Properties predicted by machine learning for possibly hypothetical materials (not calculations):

ML-HSE06 + SOC run on GaSb/GaAs0.5625Sb0.4375 on In0.125Al0.875Sb(001) (remark: this method failed a lab check) finished: valence-band edge of GaSb above that of GaAs0.5625Sb0.4375 = 0.0 eV
ML-HSE06 + SOC run on In0.3125Ga0.6875As0.5Sb0.5/In0.4375Al0.5625As0.75P0.25 (substrate: InP(001)) (remark: this method failed a lab check) finished: valence-band edge of In0.3125Ga0.6875As0.5Sb0.5 above that of In0.4375Al0.5625As0.75P0.25 = 0.9 eV
ML-HSE06 + SOC run on Hg0.1875Zn0.8125S0.125Te0.875/CdS0.625Se0.375 (substrate: GaSb(001)) (remark: this method failed a lab check) finished: valence-band edge of Hg0.1875Zn0.8125S0.125Te0.875 above that of CdS0.625Se0.375 = 1.0 eV
ML-HSE06 + SOC run on In0.125Ga0.875Sb/GaSb (substrate: InP(110)) (remark: this method failed a lab check) finished: valence-band edge of In0.125Ga0.875Sb above that of GaSb = 0.1 eV
ML-HSE06 + SOC run on Al0.8125Ga0.1875As0.6875P0.3125/AlP0.8125Sb0.1875 (substrate: GaAs(001)) (remark: this method failed a lab check) finished: valence-band edge of Al0.8125Ga0.1875As0.6875P0.3125 above that of AlP0.8125Sb0.1875 = -0.1 eV
ML-HSE06 + SOC run on ZnS0.75Se0.25/AlAs on InP(001) (remark: this method failed a lab check) finished: valence-band edge of ZnS0.75Se0.25 above that of AlAs = -0.6 eV
ML-HSE06 + SOC run on GaAs0.625Sb0.375/In0.75Al0.25P (substrate: InP(001)) (remark: this method failed a lab check) finished: valence-band edge of GaAs0.625Sb0.375 above that of In0.75Al0.25P = 0.8 eV
ML-HSE06 + SOC run on Zn0.1875Cd0.8125Se/Cd0.8125Mg0.1875Se (substrate: ZnTe(001)) (remark: this method failed a lab check) finished: valence-band edge of Zn0.1875Cd0.8125Se above that of Cd0.8125Mg0.1875Se = 0.2 eV
ML-HSE06 + SOC run on Hg0.5625Mg0.4375Te/CdS0.4375Se0.5625 (substrate: Zn0.125Cd0.875Te(001)) (remark: this method failed a lab check) finished: valence-band edge of Hg0.5625Mg0.4375Te above that of CdS0.4375Se0.5625 = 0.6 eV
ML-HSE06 + SOC run on Hg0.125Zn0.875S0.375Te0.625/In0.375Al0.625P on Zn0.875Cd0.125Se(001) (remark: this method failed a lab check) finished: valence-band edge of Hg0.125Zn0.875S0.375Te0.625 above that of In0.375Al0.625P = 0.7 eV
ML-HSE06 + SOC run on InAs0.5Sb0.5/GaSb (substrate: InAs(001)) (remark: this method failed a lab check) finished: valence-band edge of InAs0.5Sb0.5 above that of GaSb = -0.1 eV
ML-HSE06 + SOC run on Al0.875Ga0.125As/Al0.4375Ga0.5625As (substrate: InP(001)) (remark: this method failed a lab check) finished: valence-band edge of Al0.875Ga0.125As above that of Al0.4375Ga0.5625As = -0.3 eV
ML-HSE06 + SOC run on AlAs0.5625P0.4375/InP (substrate: In0.75Al0.25As(001)) (remark: this method failed a lab check) finished: valence-band edge of AlAs0.5625P0.4375 above that of InP = 0.0 eV
ML-HSE06 + SOC run on InAs/GaAs0.5Sb0.5 (substrate: InAs(110)) (remark: this method failed a lab check) finished: valence-band edge of InAs above that of GaAs0.5Sb0.5 = -0.4 eV
ML-HSE06 + SOC run on Hg0.125Cd0.875S0.9375Se0.0625/Hg0.375Zn0.25Cd0.375S0.75Te0.25 (substrate: InP(110)) (remark: this method failed a lab check) finished: valence-band edge of Hg0.125Cd0.875S0.9375Se0.0625 above that of Hg0.375Zn0.25Cd0.375S0.75Te0.25 = -0.7 eV
ML-HSE06 + SOC run on In0.25Al0.75As0.5625P0.4375/Al0.8125Ga0.1875As0.6875Sb0.3125 (substrate: GaAs(001)) (remark: this method failed a lab check) finished: valence-band edge of In0.25Al0.75As0.5625P0.4375 above that of Al0.8125Ga0.1875As0.6875Sb0.3125 = -0.7 eV